Machine-learning estimates for materials that may not exist.

Q: What does ML-r2SCAN+U give for CeFeW3O12 (P21/m) (remark: without LO-TO splitting)?
A: The highest-frequency Γ mode without LO–TO splitting is 1006 1/cm.

Task: estimate the ML-r2SCAN result for Ni<sub>2</sub>La (Imma) (remark: without LO-TO splitting).
Answer: highest-frequency Γ mode without LO–TO splitting 206 1/cm

Q: What does ML-r2SCAN+U give for MoO<sub>5</sub>P (Cc) (remark: without LO-TO splitting)?
A: The highest-frequency Γ mode without LO–TO splitting is 1158 1/cm.

Task: estimate the ML-r2SCAN+U result for MnMoAs<sub>2</sub>O<sub>7</sub> (C2) (remark: without LO-TO splitting).
Answer: highest-frequency Γ mode without LO–TO splitting 898 1/cm

Task: estimate the ML-r2SCAN result for AlNa<sub>2</sub>RbF<sub>6</sub> (R3) (remark: without LO-TO splitting).
Answer: highest-frequency Γ mode without LO–TO splitting 596 1/cm

Task: estimate the ML-r2SCANh result for Ga<sub>2</sub>SrO<sub>3</sub>Se (P-1) (remark: without LO-TO splitting).
Answer: highest-frequency Γ mode without LO–TO splitting 767 1/cm

Q: What does ML-r2SCAN give for MgAl2SiSb4 (Pc) (remark: without LO-TO splitting)?
A: The highest-frequency Γ mode without LO–TO splitting is 356 1/cm.

Task: estimate the ML-r2SCANh result for Hf<sub>2</sub>N<sub>2</sub>Se (P6<sub>3</sub>/mmc) (remark: without LO-TO splitting).
Answer: highest-frequency Γ mode without LO–TO splitting 664 1/cm

Q: What does ML-r2SCAN give for K4In2O5 (P21/c) (remark: without LO-TO splitting)?
A: The highest-frequency Γ mode without LO–TO splitting is 624 1/cm.

Q: What does ML-r2SCAN+U give for CdMgSrF<sub>6</sub> (P-31c) (remark: without LO-TO splitting)?
A: The highest-frequency Γ mode without LO–TO splitting is 494 1/cm.

Task: estimate the ML-r2SCAN result for CaAl3 (Pcc2) (remark: without LO-TO splitting).
Answer: highest-frequency Γ mode without LO–TO splitting 344 1/cm

Task: estimate the ML-r2SCAN+U result for NiCuF<sub>4</sub> (P2<sub>1</sub>/c) (remark: without LO-TO splitting).
Answer: highest-frequency Γ mode without LO–TO splitting 542 1/cm

Q: What does ML-r2SCAN+rVV10 give for BaIn2Te2S2 (Cccm) (remark: without LO-TO splitting)?
A: The highest-frequency Γ mode without LO–TO splitting is 320 1/cm.

Task: estimate the ML-r2SCAN result for BiGeS<sub>4</sub> (C2/m) (remark: without LO-TO splitting).
Answer: highest-frequency Γ mode without LO–TO splitting 373 1/cm

Task: estimate the ML-r2SCAN+U result for Fe<sub>2</sub>VSb<sub>3</sub>O<sub>12</sub> (C2/c) (remark: without LO-TO splitting).
Answer: highest-frequency Γ mode without LO–TO splitting 782 1/cm

Task: estimate the ML-r2SCAN result for IrEuKO<sub>3</sub> (C2/m) (remark: without LO-TO splitting).
Answer: highest-frequency Γ mode without LO–TO splitting 670 1/cm

Task: estimate the ML-r2SCAN+rVV10 result for AlMgSbTe (Pc) (remark: without LO-TO splitting).
Answer: highest-frequency Γ mode without LO–TO splitting 332 1/cm

Task: estimate the ML-r2SCAN result for orthorhombic CsF10FrHf2 (Pnma, No. 62) (remark: without LO-TO splitting).
Answer: highest-frequency Γ mode without LO–TO splitting 603 1/cm

Q: What does ML-r2SCAN give for TiGe<sub>9</sub>O<sub>20</sub> (C2/m) (remark: without LO-TO splitting)?
A: The highest-frequency Γ mode without LO–TO splitting is 852 1/cm.

Task: estimate the ML-r2SCAN+rVV10 result for tetragonal Ag2BeGeS4 (I-42m, No. 121) (remark: without LO-TO splitting).
Answer: highest-frequency Γ mode without LO–TO splitting 516 1/cm

Q: What does ML-r2SCAN give for W<sub>8</sub>Ca<sub>7</sub>RaO<sub>32</sub> (P1) (remark: without LO-TO splitting)?
A: The highest-frequency Γ mode without LO–TO splitting is 953 1/cm.

Task: estimate the ML-r2SCANh result for Mg2CdMnSi3As6S (P1) (remark: without LO-TO splitting).
Answer: highest-frequency Γ mode without LO–TO splitting 443 1/cm

Q: What does ML-r2SCAN give for AuSc (Cmcm) (remark: without LO-TO splitting)?
A: The highest-frequency Γ mode without LO–TO splitting is 213 1/cm.

Q: What does ML-r2SCAN+rVV10 give for SrSe (Pm-3m) (remark: without LO-TO splitting)?
A: The highest-frequency Γ mode without LO–TO splitting is 105 1/cm.

Task: estimate the ML-r2SCAN result for Ag<sub>2</sub>ZnMgCl<sub>6</sub> (Pnma) (remark: without LO-TO splitting).
Answer: highest-frequency Γ mode without LO–TO splitting 342 1/cm

Q: What does ML-r2SCAN give for ThTiO<sub>4</sub> (P2/c) (remark: without LO-TO splitting)?
A: The highest-frequency Γ mode without LO–TO splitting is 744 1/cm.

Task: estimate the ML-r2SCAN+rVV10 result for Mg3TeS2 (P-3m1) (remark: without LO-TO splitting).
Answer: highest-frequency Γ mode without LO–TO splitting 353 1/cm

Q: What does ML-r2SCAN give for Sn<sub>2</sub>Ba<sub>5</sub>N<sub>6</sub> (P-1) (remark: without LO-TO splitting)?
A: The highest-frequency Γ mode without LO–TO splitting is 647 1/cm.

Task: estimate the ML-r2SCAN+rVV10 result for Sc2VTe3 (P63/mcm) (remark: without LO-TO splitting).
Answer: highest-frequency Γ mode without LO–TO splitting 258 1/cm

Task: estimate the ML-r2SCAN+U+rVV10 result for Co(H<sub>2</sub>AsO<sub>4</sub>)<sub>2</sub>·2H<sub>2</sub>O (P2<sub>1</sub>/c) (remark: without LO-TO splitting).
Answer: highest-frequency Γ mode without LO–TO splitting 3537 1/cm

Task: estimate the ML-r2SCAN+U result for Fe<sub>3</sub>GaBa<sub>8</sub>Sb<sub>4</sub>O<sub>24</sub> (Pm) (remark: without LO-TO splitting).
Answer: highest-frequency Γ mode without LO–TO splitting 757 1/cm

Q: What does ML-r2SCAN+U give for RhSrAtO<sub>6</sub> (P312) (remark: without LO-TO splitting)?
A: The highest-frequency Γ mode without LO–TO splitting is 616 1/cm.